orthorhombic Zn₂CuNi₅ [Pbam, orthorhombic]
functional: ML-r2SCAN
plasma energy: 4.52 eV

MgCr4Se8 [F-43m]
functional: ML-r2SCAN
plasma energy: 1.48 eV

tetragonal Ga₅In₄Al₆Sc₂₅ [P4/mmm, tetragonal]
functional: ML-r2SCAN
plasma energy: 1.33 eV

tetragonal CoNbTi₄Ge₅₃N₄ [P4̄m2, tetragonal]
functional: ML-r2SCAN
intraband plasma energy at the r2SCAN level: 1.01 eV

MnAl2InAg2Sn [P4/mmm]
functional: ML-r2SCAN
plasma energy: 5.33 eV

tetragonal Ga₆Co₇Cr₃ [P4̄m2, tetragonal]
functional: ML-r2SCAN
plasma energy: 2.42 eV

Sc2MgTi4Sn [R-3m]
functional: ML-r2SCAN
plasma energy: 1.68 eV

AuNaTe2 [Amm2]
functional: ML-r²SCAN+rVV10
plasma energy: 2.98 eV

Ca3Au4Si4 [Immm]
functional: ML-r2SCAN
plasma energy: 4.35 eV

orthorhombic W₃Ag₂Al₂Ca₂ [Immm, orthorhombic]
functional: ML-r2SCAN
plasma energy: 3.57 eV

monoclinic Al₂ZnPd₃Hf₂ [Cm, monoclinic]
functional: ML-r2SCAN
plasma energy: 3.56 eV

SrAs [C2/m]
functional: ML-r²SCAN+rVV10
plasma energy: 0.55 eV

Li3Sb2Te2 [C2/m]
functional: ML-r²SCAN+rVV10, from the Fermi surface
⟨ħω_p⟩: 3.55 eV

Ba2SbPt2Ge3 [Cm]
functional: ML-r2SCAN
plasma energy: 3.60 eV

triclinic Ca₂Ag₂Ge₃Pt₁₄ [P1̄, triclinic]
functional: ML-r2SCAN
plasma energy: 3.15 eV

orthorhombic Pt₁₁Pd₁₂V₃Sc₆La₄ [Pmm2, orthorhombic]
functional: ML-r2SCAN
plasma energy: 2.33 eV

Cu3Au5 [Cmmm]
functional: ML-r2SCAN
plasma energy: 7.88 eV

CaYCuAg [F-43m]
functional: ML-r2SCAN
plasma energy: 5.34 eV

tetragonal Al₂Pd₄TiGa [P4/mmm, tetragonal]
functional: ML-r2SCAN
plasma energy: 4.76 eV

orthorhombic Ru₂MgY₂ [Immm, orthorhombic]
functional: ML-r2SCAN
plasma energy: 3.59 eV

tetragonal V₂NiScC [P4/mmm, tetragonal]
functional: ML-r2SCAN
plasma energy: 2.63 eV

tetragonal ErGaAg₂B₃Ru₂ [I4/mmm, tetragonal]
functional: ML-r2SCAN
plasma energy: 3.95 eV

orthorhombic Ga₄ZnPt₃Ba₂ [Amm2, orthorhombic]
functional: ML-r2SCAN
plasma energy: 3.85 eV

tetragonal Zn₂La [I4/mmm, tetragonal]
functional: ML-r2SCAN
plasma energy: 4.41 eV

HfTi3C4 [Pm-3m]
functional: ML-r2SCAN
intraband plasma energy at the r2SCAN level: 3.51 eV

orthorhombic Sn₂Ag [Pbca, orthorhombic]
functional: ML-r2SCAN
plasma energy: 4.79 eV

Sm6C2N [R-3m]
functional: ML-r²SCAN, from the Fermi surface
⟨ħω_p⟩: 2.31 eV

tetragonal La₂Te₄BiSb₃ [P4̄m2, tetragonal]
functional: ML-r2SCAN
plasma energy: 4.67 eV

tetragonal Ru₂TaGd [P4/mmm, tetragonal]
functional: ML-r2SCAN
plasma energy: 3.82 eV

monoclinic Bi₂Pd₅ [C2/m, monoclinic]
functional: ML-r2SCAN
plasma energy: 4.19 eV

monoclinic Au₈Sn₇CdS₈ [C2/m, monoclinic]
functional: ML-r2SCAN
plasma energy: 2.44 eV

rhombohedral Hg₁₁Sb₁₁Se₃₆ [R3, rhombohedral]
functional: ML-r²SCAN+rVV10
plasma energy: 0.88 eV